Approximate values: calculated results with some random noise added.

With exchange and correlation described by approximate r2SCAN meta-GGA, the interface segregation energy E$_{seg}$ with respect to bulk Ge for nitrogen replacing germanium or silicon at the interface between the Ge layer and the Si$_{0.25}$Ge$_{0.75}$(001) substrate (0.79 x 10^14 cm^-2) (remark: another sort of site lies lower; the alloy is an ordered stand-in) is about -0.10 eV.
Modelling N on O's site next to Sn on In's site in InGaZnO4 (P2/m, an ordered alloy) with approximate r2SCAN meta-GGA, one finds that the metastable (+3/+2) charge transition level above the VBM is about -0.13 eV.
The short answer is that the approximate r2SCAN meta-GGA band offset shift (In$_{0.5}$Al$_{0.5}$P − In$_{0.5}$Ga$_{0.5}$P) for Sc replacing Al, Ga or In at the interface of In$_{0.5}$Al$_{0.5}$P grown on (001) In$_{0.5}$Ga$_{0.5}$P (0.78 x 10^14 cm^-2) is 0.0 eV.
For the W$_{sep}$ (unrelaxed) for a crystalline Ru$_{3}$Ni gate electrode on HfO$_{2}$, with 7 interfacial O atoms per nm² (remark: a learned potential made the glass), the approximate r2SCAN meta-GGA value is 1.87 J m-2.
The approximate r2SCAN meta-GGA functional places the W$_{sep}$ (unrelaxed) for a CaW gate electrode on Al$_{2}$O$_{3}$ (remark: a learned potential made the glass) at about 2.41 J m-2.
With the approximate r2SCAN meta-GGA functional, the metastable (-2/-3) charge transition level above the VBM for B on N's site next to Si on B's site in h-BN (P63/mmc) (remark: B_N–Si_B(-3) may not be converged) works out to about 5.19 eV.
We report the approximate r2SCAN meta-GGA E$_{b}$ (P$_{Si}^{•}$ + V$_{O}^{×}$ → (P$_{Si}$-V$_{O}$)$^{•}$, energy released on pairing) for P on Si's site next to a vacancy of O in ZrSiO4 (I41/amd) as about 1.21 eV.
Modelling Mo diffusing interstitially in wurtzite gallium(III) nitride (q = +3, unpaired electrons: 3) (remark: If the spin changes on the way, to 1 unpaired electrons, the barrier in r2SCAN could be as low as 1.70 eV; If the spin changes on the way, to 1 unpaired electrons, the barrier in HSE06 could be as low as 1.93 eV) with approximate r2SCAN meta-GGA, one finds that the 3D migration energy E$_{m}$ (upper bound) is 2.67 eV.
Method: approximate r2SCAN+rVV10 with HSE06 band edges; property: n-type Schottky barrier height; structure: V$_{3}$B$_{4}$(001)/CaPdF$_{6}$(01$\bar{1}$2) (remark: this method failed a lab check: a barrier's change between two metals on one substrate); value: about 0.67 eV.
The approximate PBE0 number for the (+2/0) charge transition level above the VBM of a substitutional F impurity at the O site adjacent to interstitial H in argutite (germanium oxide) (remark: at or just beyond a band edge in HSE06) is 4.51 eV.
For Y$_{2}$C(0001) on top of CaSc$_{2}$O$_{4}$(100) (remark: this method failed a lab check: work of separation), the approximate r2SCAN+rVV10 ideal work of separation is about 0.42 J m-2.
As for Rh(001) on ThO$_{2}$(110) (remark: this method failed a lab check: a work of adhesion's change between two substrates), the ideal work of separation with approximate r2SCAN+rVV10 comes out at 1.79 J m-2.
The electron injection barrier shift that approximate r2SCAN (VASP, relaxed) assigns to In substituting for Ge in plane 2 (site 3, 1 Ge and 3 Si neighbors) at the a-Ti$_{0.33}$(Si,Ge)0.67/Si$_{0.5}$Ge$_{0.5}$ interface, sample 3 is 0.2 eV.
The approximate HSE06 hybrid DFT result for the (0/-2) charge transition level above the VBM of a substitutional F impurity at the O site adjacent to a substitutional N impurity at the O site in theta-aluminium oxide is about 5.98 eV.
Within approximate r2SCAN meta-GGA, the maximum E$_{saddle}$ among steps that move the dopant for Ni-vacancy-assisted migration of Ni-site Pt in fluorite-type nickel disilicide (remark: In r2SCAN the search met a form with two or more host atoms on other elements' sites, 3.0 eV under the path's top; The r2SCAN search in 96 sites also met a path whose top is at only about 2.9 eV) comes to about 4.06 eV.
